| compound | symmetry | case | functional | remark | result |
|---|---|---|---|---|---|
| Ca₂Ti₄Nb₂Fe₂O₁₇ | Cmcm, no. 63 | - | ML-r2SCAN+U | - | hole effective mass 26 m0 |
| SiBPN₄ | R3, no. 146 | boron-on-silicon antisite defect, Δμ at the growth limit of lowest defect ΔHf | ML-r2SCAN with HSE06 band edges | further charges may be stable | defect formation enthalpy with the Fermi energy at midgap 1.0 eV |
| Cu(001)/CaMoO₄(001) interface | - | - | ML-r2SCAN+rVV10 with HSE06 band edges | - | Schottky barrier height for electrons 0.5 eV |
| Mg₃Zn₅Cd₅Hg₂As₁₀ | P4/nmm, no. 129 | - | ML-G0W0 with spin-orbit coupling | - | estimated VBM–CBM gap 0.4 eV |
| MoCo₆Pt | Amm2, no. 38 | - | ML-DFT-r2SCAN | - | modulus of elasticity in shear 95 GPa |
| AgInGeTe4 | I-4 | N on Te's site, in the growth that favours it most | ML-r2SCAN+rVV10 with HSE06 band edges | further charges may be stable | defect formation enthalpy with the Fermi energy at midgap 3.0 eV |
| Pb(111)/SrF₂(110) interface | - | - | ML-r2SCAN+rVV10 | this method failed a lab check | W_sep 0.3 J/m^2 |
| Fm-3m ScSb(100) on Fm-3m CoSi2(111) | - | - | ML-r2SCAN+rVV10 | this method failed a lab check | W_sep 1.5 J/m^2 |
| CuFeSe₂ | P-42m, no. 111 | - | ML-DFT-HSE06 | - | ion-clamped dielectric constant 10 |
| Lu₂TiO₅ | Cmcm, no. 63 | lutetium self-interstitial | ML-r2SCAN with HSE06 band edges | further charges may be stable | (+/0) CTL above the VBM 4.1 eV |
| amorphous Sn₂₅.₉Ga₇.₃Ge₁.₄O₆₅.₅ | - | - | ML-r2SCAN+rVV10 | a learned potential made the glass | density ρ 6.3 g/cm3 |
| VCo2Pt3 | P4/mmm | - | ML-DFT-r2SCAN | - | plasma energy 5.0 eV |
| (201) Ge₄C₃Ru surface | Cmmm, no. 65 | - | an ML model of the study of adsorption in HSE06+D4 (starting from r2SCAN's structures) | - | HSE06+D4 adsorption energy of fluorine -0.7 eV |
| 1L antimonene supported on Zn(10-10) | - | - | ML-r2SCAN+rVV10 | - | rigid work of separation 0.4 J/m^2 |
| X1 phase Y₂SiO₅ | - | zirconium replacing yttrium | ML-DFT-HSE06 | further charges may be stable | (+/0) CTL above the VBM 5.3 eV |
| Sr2MgAsN | P21/m | - | ML-DFT-HSE06 | - | estimated VBM–CBM gap 1.8 eV |
| MgSe | R3m, no. 160 | hydrogen at an interstitial site, Δμ at the growth limit of lowest defect ΔHf | ML-r2SCAN with HSE06 band edges | further charges may be stable | defect formation enthalpy with the Fermi energy at midgap 2.0 eV |
| amorphous Ti80Sc13Ta7 oxide | - | - | ML-DFT-r2SCAN | a learned potential made the glass | static relative permittivity εr 29 |
| bilayer FePSe₃ | - | - | ML-r2SCAN+rVV10 | this method failed a lab check | work of separation W_sep 0.28 J/m^2 |
| LaScIn | P4/nmm, no. 129 | - | ML-DFT-r2SCAN | - | plasma energy 2.0 eV |
| Na₅LiAlCrH₁₃ | P2₁, no. 4 | - | ML-DFT-r2SCAN | - | εs 10 |
| Ba3Y3Ag3Bi4P2 | I-43d | (332) surface, from the bulk band edges | ML-r2SCAN+rVV10 | - | valence band maximum below the vacuum level 3.6 eV |
| GdTiNbO6 | P1 | - | ML-DFT-r2SCAN | - | modulus of elasticity in shear 65 GPa |
| Ca4Al2FeF15 | Pc | - | ML-r2SCAN+U | without LO-TO splitting | highest phonon wavenumber at q = 0 (without LO–TO splitting) 642 cm^-1 |
| amorphous arsenic-antimony-tellurium-selenium (34 at.% As, 10 at.% Sb, 20 at.% Te and 36 at.% Se) | - | - | ML-r2SCAN+rVV10 | a learned potential made the glass | formation energy 0.0 eV per atom |
| PtNi(SeO₃)₂ | P2₁/c, no. 14 | - | ML-DFT-r2SCAN | - | hole effective mass 3.2 m0 |
| amorphous Si₂₃Zr₁₃O₄₈N₁₆ | - | - | ML-r2SCAN+rVV10 | a learned potential made the glass | density ρ 3.6 g/cm3 |
| film of CoGa on AlN(0001) | - | - | ML-r2SCAN with HSE06 band edges | this method failed a lab check | Schottky barrier height for electrons 2.5 eV |
| amorphous Nb₁₈.₇Bi₈.₅Hf₄.₄O₆₈.₄ | - | - | ML-r2SCAN+rVV10 | a learned potential made the glass | E 71 GPa |
| amorphous Al₁₉.₆Ta₁₂.₆B₂.₈O₆₅ | - | - | ML-r2SCAN+rVV10 | a learned potential made the glass | formation energy -3.1 eV per atom |
| CaAl₄In₃FeNi₅ | P4/mmm, no. 123 | - | ML-DFT-r2SCAN | - | formation energy per atom -0.4 eV per atom |
| interface between Tc₃Ti and a-SiO₂ | - | - | ML-DFT-r2SCAN | a learned potential made the glass | unrelaxed work of adhesion 2.0 J/m^2 |